Estimates, from a fitted model

Columns: ML-estimated optical dielectric constant; ML-estimated bulk modulus [GPa]; ML-estimated Debye characteristic temperature [kelvin]; ML-estimated enthalpy of formation [eV/atom]; ML-estimated thermal conductivity [W/(cm K)]
NaMn0.9Ba0.1F3 = 1.98 62 407 -3.05 0.0181
IrTlS2 = 11.6 70 198 -0.45 0.0341
Ru0.95Ta0.05O2 = 15.0 275 562 -1.17 0.214
InNd3S6 = 7.4 77 286 -1.96 0.0122
Zr2Lu2O7 = 4.21 171 500 -3.80 0.0183
SnMg2Se4 = 6.1 42.9 243 -1.01 0.0133
Ba4CeSb12 = 16.5 35.6 185 -0.76 0.0084
SrCu3Ge4O12 = 4.56 209 639 -1.79 0.051
Ba2Cu(BrS)2 (I4/mmm) = 4.72 34.4 201 -1.86 0.0100
Sr2Pd0.92Fe0.08O3 = 4.94 113 416 -2.38 0.0331
Be2DyEuAs3 = 11.3 65 303 -0.99 0.0291
Cr2BeS4 = 7.7 100 440 -1.00 0.0492
KSiNO (P21/c) = 2.88 75 508 -1.96 0.0402
La10S14O = 6.5 76 281 -2.59 0.0149
AlF2.95Cl0.05 = 1.91 42.0 617 -3.90 0.105
SiSn3P6Se20 = 8.1 24.4 171 -0.25 0.0100
MnGeO6H6 = 2.76 64 473 -1.41 0.0220
Ag3LaGeSe2S3 = 7.1 51 205 -0.83 0.00342
Al3InTe5Se2 = 7.1 26.8 193 -0.62 0.0085
Mo4Cl2O15 = 3.84 28.4 253 -1.27 0.0213
tetragonal AlHoBaO4 (No. 139) = 3.68 134 440 -3.60 0.0250
PbLi2O2 = 4.57 43.5 286 -1.65 0.0237
Cs5NaSn2Cl14 = 2.68 12.0 145 -1.86 0.0056
Eu2S3 = 7.9 81 264 -2.18 0.0192
Co2GeS4 = 10.6 79 366 -0.52 0.0274
YbGaO3 = 3.91 192 481 -3.05 0.060
NbKSiSe5 = 6.6 21.2 183 -0.89 0.0090
Cr4InGaC6N14 = 5.0 88 448 -0.14 0.0430
Al2Sc2BaH4O9 = 3.25 90 528 -2.80 0.0249
Ga4CaSrO8 = 3.13 91 414 -2.60 0.0365
Hf0.76Y0.24O1.9 = 4.25 179 470 -3.88 0.0231
YDySr3O6 = 3.68 105 398 -3.46 0.0157